# Predictions of a model fitted to DFT for real and hypothetical materials (not simulated directly)

When a-Nb₂O₅-GeO₂-TiO₂ (molar ratio 25.8:41.5:32.7) is calculated with ML-r2SCAN (remark: a learned potential made the glass), the static dielectric constant is 15.6.

We ran ML-r2SCAN on a-SnO₂-In₂O₃-SrO-MgO (molar ratio 49.7:15.6:23.1:11.6) (remark: a learned potential made the glass) and found that its static dielectric constant is 14.2.

We ran ML-r2SCAN on a-Se₅₈S₂₇Ge₁₀P₅ (remark: a learned potential made the glass) and found that its static dielectric constant is 6.99.

We ran ML-r2SCAN on a-Al₀.₇₅Si₀.₂₅O₁.₂₄N₀.₂₅ (remark: a learned potential made the glass) and found that its static dielectric constant is 8.0.

When amorphous Pb62Al38 oxide is calculated with ML-r2SCAN (remark: a learned potential made the glass), the static dielectric constant is 16.0.

When amorphous Hf41Al29Zr20Ga10 oxide is calculated with ML-r2SCAN (remark: a learned potential made the glass), the static dielectric constant is 16.4.

We ran ML-r2SCAN on a-Si₀.₆₃La₀.₂₃Al₀.₁₄O₀.₅₇N₀.₈₃ (remark: a learned potential made the glass) and found that its static dielectric constant is 12.7.

When a-Ga₀.₇₄Mg₀.₂₆O₀.₆₂N₀.₅ is calculated with ML-r2SCAN (remark: a learned potential made the glass), the static dielectric constant is 11.9.

We ran ML-r2SCAN on a-TiO₂-SiO₂-Al₂O₃ (molar ratio 47:43.7:9.3) (remark: a learned potential made the glass) and found that its static dielectric constant is 9.6.

We ran ML-r2SCAN on amorphous C62Hf17Si12Ti9 oxide (remark: a learned potential made the glass) and found that its static dielectric constant is 6.99.

We ran ML-r2SCAN on amorphous Ti44Hf28Zr18Co10 oxide (remark: a learned potential made the glass) and found that its static dielectric constant is 23.6.

We ran ML-r2SCAN on a-HfO₂-Y₂O₃-Al₂O₃ (molar ratio 71.8:17.9:10.3) (remark: a learned potential made the glass) and found that its static dielectric constant is 17.7.